formula  functional  remark  ρ [g/cc]
non-crystalline Se0.85Ge0.12In0.03  ML-r²SCAN+rVV10  a learned potential made the glass  4.29
amorphous Ga25In15Si8Se52  ML-r²SCAN+rVV10  a learned potential made the glass  4.92
non-crystalline hafnium lutetium oxynitride (Hf0.84Lu0.16O0.768N0.768)  ML-r²SCAN+rVV10  a learned potential made the glass  10.05
non-crystalline W0.47Ba0.32Ti0.21Ox  ML-r²SCAN+rVV10  a learned potential made the glass  5.54